Rough figures, taken from calculations and perturbed at random

According to approximate HSE06, S on the O site paired with a missing O atom in monoclinic HfO2 (remark: a level of S_O–v_O may be missing) has a transition level for +4/+2 relative to the VBM of 1.65 eV.
At the approximate HSE06 level, a C atom occupying an O site next to Si replacing an Al atom in sapphire (Al2O3) (remark: the host may rearrange around C_O–Si_Al(+7); C_O–Si_Al(+7) may not be converged; C_O–Si_Al(+5) has rearranged away from the named sites; C_O–Si_Al(+5) may not be converged; the host may rearrange around C_O–Si_Al(+5)) shows a transition level above valence band (+7/+5) of 0.96 eV.
At the approximate HSE06 level, the first-neighbour pair formed by a vacant Si site and a single O vacancy in hafnon, HfSiO4 (remark: v_O–v_Si can rearrange into a lower defect; v_Si(-4) may not be converged; v_Si can rearrange into a lower defect) shows a binding energy of the complex formed via v_O(+2) + v_Si(-4) → v_O–v_Si(-2) of 5.83 eV.
According to approximate HSE06, substitutional Mg on the Si sublattice paired with a F_i interstitial in quartz (SiO2) (space group P3221) (remark: Mg_Si–F_i(+2) can rearrange into a lower defect; the host may rearrange around Mg_Si–F_i(+2); Mg_Si–F_i can rearrange into a lower defect; the host may rearrange around Mg_Si(+1); a lower state of Mg_Si(+1) may be missing; F_i(+1) can rearrange into a lower defect; F_i can rearrange into a lower defect) has a binding energy (positive if they attract) (Mg_Si(+1) + F_i(+1) → Mg_Si–F_i(+2)) of 1 eV.
At the approximate HSE06 level, F occupying one O site adjacent to N on the O sublattice in hexagonal La2O3 (space group P-3m1) (remark: the host may rearrange around F_O–N_O(+6); F_O–N_O(+6) may not be converged; the host may rearrange around F_O–N_O(+5); F_O–N_O(+5) may not be converged) shows an energy of the +6/+5 transition above the valence band top of 1.19 eV.
At the approximate HSE06 level, the F-on-O substitution as a nearest neighbour of the Zn_In substitutional defect in bixbyite In2O3 shows a fixed-charge binding energy for F_O(+1) + Zn_In(-1) → F_O–Zn_In(0) of 0.94 eV.
According to approximate HSE06, a complex of a hydrogen atom at an interstitial site and a hydrogen interstitial in Hf0.5Zr0.5O2 in hafnia's polar orthorhombic form, with Hf and Zr in alternate (001) planes has an energy of the 0/-2 transition above the valence band top of 3.76 eV.
According to approximate HSE06, the +2 state of mobile interstitial Ca in Sc2O3 (space group Ia-3) (bixbyite) has a rate-limiting migration barrier (in all three dimensions) of 2.84 eV.
At the approximate HSE06 level, the nearest-neighbour pair of one Li atom in an interstitial position and the O_i defect in diamond cubic Si (space group Fd-3m) shows a fixed-charge binding energy for Li_i(+1) + O_i(0) → Li_i–O_i(+1) of 0.16 eV.
At the approximate HSE06 level, O on P's site next to a vacancy of P in zinc-blende GaP (remark: the host may rearrange around O_P–v_P(0); O_P–v_P can rearrange into a lower defect; v_P can rearrange into a lower defect) shows a binding energy for all-neutral constituents of 1.88 eV.
According to approximate HSE06, a nearest-neighbor pair of a N vacancy and Be in place of one B atom in cubic BN (remark: Be_B–v_N(-2) has rearranged away from the named sites) has a transition level for -1/-2 relative to the VBM of 5.33 eV.
At the approximate r2SCAN level, the +3 state of diffusing Al interstitials in ZnS (zinc-blende) (remark: In r2SCAN a form with the displaced host atom further from the guest, or the host further rearranged, lies up to 0.3 eV below the lowest compact form) shows a migration energy (in all three dimensions) of 1.51 eV.
According to approximate HSE06, a complex of Si at an Al site and a V_La vacancy in rhombohedral perovskite LaAlO3 (remark: the host may rearrange around Si_Al–v_La(0)) has a binding energy of the neutral pair of 5.15 eV.
According to approximate HSE06, a nearest-neighbor pair of a V_Zn vacancy and a S_O substitution in wurtzite ZnO (remark: S_O–v_Zn can rearrange into a lower defect) has a binding energy of the pair in charge state +1 of 2.88 eV.
According to approximate HSE06, the nearest-neighbour configuration of Ga substituting for Sb and substitutional Be on the Ga site in zinc-blende GaSb (remark: Ga_Sb(0) may not be converged) has a neutral complex dissociation energy of 0.2 eV.
According to approximate HSE06, the interstitial Zr atom with charge +2 in ZnSe (space group F-43m) (zinc-blende, unpaired electrons: 2) (remark: The search reached its limit of time before it had tried every likely hop, so a lower path is likelier than usual; If the spin changes on the way, to 0 unpaired electrons, the barrier in r2SCAN could be as low as 0.74 eV; If the spin changes on the way, to 0 unpaired electrons, the barrier in HSE06 could be as low as 0.90 eV) has an energy barrier for diffusion (excluding formation) (in all three dimensions) of 1.77 eV.
At the approximate HSE06 level, Be at a Ga site next to Mn substituting for Ga in wurtzite GaN shows a defect-pair binding energy for Be_Ga(-1) + Mn_Ga(-1) → Be_Ga–Mn_Ga(-2) of -0.34 eV.
According to approximate HSE06, Ga in interstitial configuration in the +3 charge state in InP (space group F-43m) (zinc-blende) has a migration barrier (in all three dimensions) of 1.72 eV.
At the approximate HSE06 level, La on Zr's site next to Ta on Zr's site in monoclinic ZrO2 shows a binding energy for E_F pinned at mid-gap of 0.14 eV.
At the approximate HSE06 level, the Li_Zn-Sn_In complex in InGaZnO4 (space group P2/m) (an ordered alloy) shows a transition level above valence band (+2/+1) of 0.44 eV.
At the approximate HSE06 level, the H interstitial as a nearest neighbour of substitutional Se on the S site in bulk 2H-MoS2 shows a ε(0/-1) above the valence band maximum of 0.93 eV.
At the approximate HSE06 level, Sc on Al moving with a neighbouring V_Al in charge state -3 in AlN (wurtzite) shows an energy barrier for diffusion (excluding formation) (within the (0 0 1) plane) of 2.47 eV.
At the approximate HSE06 level, a vacant O site next to a V_O vacancy in orthorhombic Si2N2O (remark: v_O–v_O(+4) may not be converged) shows a ε(+4/+2) referenced to the valence band edge of 0.66 eV.
At the approximate HSE06 level, one N atom in place of a host O atom as a nearest neighbour of an empty Mg lattice site in rock-salt MgO (remark: N_O–v_Mg(+3) can rearrange into a lower defect; N_O–v_Mg can rearrange into a lower defect) shows an energy of the +3/+1 transition below the conduction band bottom of 5.84 eV.